{"compound": "MnS3Sr2", "space_group": "#62", "method": "ML-r2SCAN+rVV10 and HSE06", "electronic dielectric constant": 4.8}